Read every value below as a machine-learned estimate of what the stated method would give, not as a calculation or measurement. Some random noise has been added.

If surrogate HSE06 is used for Ag on Hf's site next to interstitial B in HfZrO4 (Pc, an ordered alloy), the resulting binding energy (isolated defects minus complex) for neutral defects is 6.1 eV.
For TiN(001) deposited over oxygen at 9.5 atoms per nm² on tungsten carbide-structured TaN(10-10) (remark: this method has passed no lab check, and failed one on pairs that react), the relaxed work of separation (cost per unit area of detaching the film, with the impurity on the more favourable face) expected from surrogate r2SCAN+rVV10 is 0.71 J/m2.
If surrogate HSE06 is used for a Li_i-Te_As pair in B3 AlAs, the resulting pair binding energy for neutral pair from neutral constituents (energy cost of separating the pair) is about 0.41 eV.
In this work, the association energy (positive means attraction) for neutral defects for a vacancy of O next to interstitial Cr in cubic Sc2O3 (Ia-3) at the surrogate HSE06 level is about 0.95 eV.
The surrogate HSE06 data give the E_bind (neutral pair from neutral constituents, positive if bound) for a vacancy of As next to interstitial Ag in CuAu-I ordered InGaAs2 (P-4m2, an ordered alloy) as 1.62 eV.
At the surrogate HSE06 level, the binding energy (positive if they attract) (between neutral defects) for the Re_Si-Be_Si complex in zinc-blende SiGe (atomically ordered alloy) is about 0.2 eV.
Our surrogate HSE06 estimate of the binding energy of the complex (energy released on pairing) for neutral pair from neutral constituents for the O_N–F_i pair in h-boron nitride is 4.2 eV.
If you need the binding energy for neutral defects (energy cost of separating the pair) for a B dopant on a La site adjacent to a Pt dopant on a La site in hexagonal La2O3 (No. 164), surrogate HSE06 gives -0.6 eV.
This section concerns the Cl interstitial next to vanadium replacing Si in 4H-silicon carbide, whose complex binding energy for neutral defects (> 0 is attractive) in surrogate HSE06 is 3.6 eV.
Surrogate HSE06 | the vacancy-dopant cluster S3V in germanium (Ge) after capturing interstitial chlorine | neutral-interstitial binding energy | 3.2 eV
This section concerns CuZn(110) bonded to ZrN(001) with 6.4 manganese atoms per square nanometre in between (remark: not checked against measurements), whose work of separation (relaxed separated slabs minus the joined interface, per unit area, with the impurity on its preferred side) in surrogate r2SCAN is 2.7 J/m2.
Based on surrogate r2SCAN, the energy of segregation (dopant at the optimal interface site minus dopant in the semiconductor) for the Y₅Ge₃ (Mn5Si3 type)/Ge(111) interface with one magnesium atom in place of a host Ge atom (remark: an idealized interface) is estimated at -1.5 eV.
When a substitutional P impurity at the Te site adjacent to a Zn self-interstitial in ZnTe is treated with surrogate HSE06, the E_bind for neutral pair from neutral constituents (isolated defects minus complex) is about 2.00 eV.
The surrogate r2SCAN functional places the segregation energy (final minus initial energy as the dopant leaves the semiconductor interior for the best interface site) for BaSi₆ on Si(001) with the beryllium-on-Si substitution at the interface (remark: an idealized interface) at -1.1 eV.
Question: For a complex of Ru at an interstitial site and a F substitutional on O (Ruᵢ–F_O) in C-type Sc₂O₃, what is the binding energy for neutral defects (positive if bound) in surrogate HSE06? Answer: -0.54 eV.
